Surrogate-model predictions for real and hypothetical materials (not simulated directly):

ML-r2SCAN with HSE06 band edges gives Te vacancy in BaCuSbOTe2 [P21/m] (in the growth that favours it most) (remark: further charges may be stable) a defect formation energy E^f for a mid-gap Fermi level of 1.6 eV.
ML-r2SCAN+rVV10 with HSE06 band edges predicts that a substitutional aluminum impurity at the magnesium site in BaMg2P2 [P-3m1, no. 164] (at the defect's most favorable μ limit) (remark: further charges may be stable) has a defect formation energy E^f for a mid-gap Fermi level of -0.3 eV.
an ML model of the study of a defect (r2SCAN+rVV10, against HSE06's band edges, with one trapped carrier's self-interaction removed) predicts that a substitutional germanium impurity at the arsenic site in Ba3TaAs3O [Pnma, no. 62] (remark: further charges may be stable) has a formation energy of the defect with the Fermi level at mid-gap, under growth conditions that favour it of 1.2 eV.
ML-r2SCAN+rVV10 with HSE06 band edges predicts that a lanthanum monovacancy in La3CdAlSe7 [P6_3, no. 173] (at the defect's most favorable μ limit) (remark: further charges may be stable) has a defect formation energy E^f for a mid-gap Fermi level of 1.2 eV.
ML-r2SCAN+rVV10 with HSE06 band edges predicts that a selenium monovacancy in AgCd2InSe4 [I-42m, no. 121] (at the defect's most favorable μ limit) (remark: further charges may be stable) has a defect formation energy E^f for a mid-gap Fermi level of 2.1 eV.
ML-r2SCAN with HSE06 band edges predicts that interstitial K in KBaSbS4 [P21/m] (in the growth that favours it most) (remark: further charges may be stable) has a defect formation energy E^f for a mid-gap Fermi level of 1.0 eV.
ML-r2SCAN with HSE06 band edges predicts that a substitutional tellurium impurity at the antimony site in Li3SbO4 [P2/c, no. 13] (at the defect's most favorable μ limit) (remark: further charges may be stable) has a defect formation energy E^f for a mid-gap Fermi level of 0.4 eV.
ML-r2SCAN with HSE06 band edges gives a substitutional nitrogen impurity at the oxygen site in ZnSb2O4 [P4_2/mbc, no. 135] (at the defect's most favorable μ limit) (remark: further charges may be stable) a defect formation energy E^f for a mid-gap Fermi level of 2.4 eV.
ML-r2SCAN+rVV10 with HSE06 band edges predicts that Te on Sc's site in Sc2TeS2 [R3m] (in the growth that favours it most) (remark: further charges may be stable) has a defect formation energy E^f for a mid-gap Fermi level of 2.0 eV.
an ML model of the study of a defect (r2SCAN, against HSE06's band edges) gives Mg on Ga's site in CuZn2GaTe4 [I-42m] (remark: further charges may be stable) a formation energy of the defect with the Fermi level at mid-gap, under growth conditions that favour it of 0.0 eV.
an ML model of the study of a defect (r2SCAN, against HSE06's band edges) predicts that a substitutional silver impurity at the lithium site in LiAlSi2P4 [I-4, no. 82] (remark: further charges may be stable) has a formation energy of the defect with the Fermi level at mid-gap, under growth conditions that favour it of 0.0 eV.
ML-r2SCAN+rVV10 with HSE06 band edges predicts that Al vacancy in GdAlSe3 [P21/m] (in the growth that favours it most) (remark: further charges may be stable) has a defect formation energy E^f for a mid-gap Fermi level of 1.2 eV.
ML-r2SCAN with HSE06 band edges gives a substitutional chlorine impurity at the oxygen site in Y2TiO5 [Pnma, no. 62] (at the defect's most favorable μ limit) (remark: further charges may be stable) a defect formation energy E^f for a mid-gap Fermi level of 0.1 eV.
an ML model of the study of a defect (r2SCAN+rVV10, against HSE06's band edges) gives interstitial H in PdSiSe3 [C2/m] (remark: further charges may be stable) a formation energy of the defect with the Fermi level at mid-gap, under growth conditions that favour it of 1.3 eV.
ML-r2SCAN with HSE06 band edges gives an oxygen monovacancy in Ta5Be3B3O19 [P2, no. 3] (at the defect's most favorable μ limit) (remark: further charges may be stable) a defect formation energy E^f for a mid-gap Fermi level of 2.4 eV.
an ML model of the study of a defect (r2SCAN, against HSE06's band edges) predicts that a substitutional sulfur impurity at the vanadium site in MgV2O6 [C2/m, no. 12] (remark: further charges may be stable) has a formation energy of the defect with the Fermi level at mid-gap, under growth conditions that favour it of 0.9 eV.
ML-r2SCAN with HSE06 band edges predicts that an interstitial hydrogen atom in Cd2HfSe4 [C2/m, no. 12] (at the defect's most favorable μ limit) (remark: further charges may be stable) has a defect formation energy E^f for a mid-gap Fermi level of 1.2 eV.
ML-r2SCAN with HSE06 band edges gives an arsenic monovacancy in BeSiAsN [C2/c, no. 15] (at the defect's most favorable μ limit) (remark: further charges may be stable) a defect formation energy E^f for a mid-gap Fermi level of 2.7 eV.
ML-r2SCAN with HSE06 band edges gives O on S's site in Li6Be5Ag4Ge5S20 [Pmn21] (in the growth that favours it most) (remark: further charges may be stable) a defect formation energy E^f for a mid-gap Fermi level of 1.1 eV.
ML-r2SCAN with HSE06 band edges gives a platinum monovacancy in Zr2RuPtBi2 [I-42d, no. 122] (at the defect's most favorable μ limit) (remark: further charges may be stable) a defect formation energy E^f for a mid-gap Fermi level of 1.0 eV.
an ML model of the study of a defect (r2SCAN, against HSE06's band edges, with one trapped carrier's self-interaction removed) predicts that an interstitial sulfur atom in sinoite (Si2ON2) (remark: further charges may be stable) has a formation energy of the defect with the Fermi level at mid-gap, under growth conditions that favour it of 3.9 eV.
ML-r2SCAN with HSE06 band edges gives a substitutional zinc impurity at the mercury site in Cu2HgSiTe2S2 [C2, no. 5] (at the defect's most favorable μ limit) (remark: further charges may be stable) a defect formation energy E^f for a mid-gap Fermi level of 0.1 eV.
ML-r2SCAN+rVV10 with HSE06 band edges gives a magnesium monovacancy in Mg16BeS17 [P2_1, no. 4] (at the defect's most favorable μ limit) (remark: further charges may be stable) a defect formation energy E^f for a mid-gap Fermi level of 1.8 eV.
ML-r2SCAN with HSE06 band edges predicts that Fe on Hf's site in HfMo2O8 [C2/c] (in the growth that favours it most) (remark: further charges may be stable) has a defect formation energy E^f for a mid-gap Fermi level of 2.3 eV.
ML-r2SCAN+rVV10 with HSE06 band edges gives In vacancy in In2AlAs3 [Cc] (in the growth that favours it most) (remark: further charges may be stable) a defect formation energy E^f for a mid-gap Fermi level of 2.8 eV.
an ML model of the study of a defect (r2SCAN+rVV10, against HSE06's band edges) predicts that interstitial H in BAs [R-3m] (remark: further charges may be stable) has a formation energy of the defect with the Fermi level at mid-gap, under growth conditions that favour it of 2.5 eV.
ML-r2SCAN+rVV10 with HSE06 band edges predicts that a substitutional selenium impurity at the phosphorus site in CuP10 [P-1, no. 2] (at the defect's most favorable μ limit) (remark: further charges may be stable) has a defect formation energy E^f for a mid-gap Fermi level of 0.8 eV.
ML-r2SCAN with HSE06 band edges predicts that a substitutional silicon impurity at the arsenic site in Sr2Zn2As3 [C2/m, no. 12] (at the defect's most favorable μ limit) (remark: further charges may be stable) has a defect formation energy E^f for a mid-gap Fermi level of 1.7 eV.
ML-r2SCAN with HSE06 band edges gives a substitutional silicon impurity at the aluminum site in La6Al2GeS14 [P3, no. 143] (at the defect's most favorable μ limit) (remark: further charges may be stable) a defect formation energy E^f for a mid-gap Fermi level of 0.1 eV.
ML-r2SCAN+rVV10 with HSE06 band edges gives a native dysprosium interstitial in AgDyS2 [R-3m, no. 166] (at the defect's most favorable μ limit) (remark: further charges may be stable) a defect formation energy E^f for a mid-gap Fermi level of 4.1 eV.
ML-r2SCAN+rVV10 with HSE06 band edges predicts that a native tellurium interstitial in Ge3TeS2 [P3m1, no. 156] (at the defect's most favorable μ limit) (remark: further charges may be stable) has a defect formation energy E^f for a mid-gap Fermi level of 2.6 eV.
ML-r2SCAN with HSE06 band edges gives a substitutional niobium impurity at the titanium site in Mg2TiO4 [P2/c, no. 13] (at the defect's most favorable μ limit) (remark: further charges may be stable) a defect formation energy E^f for a mid-gap Fermi level of -0.5 eV.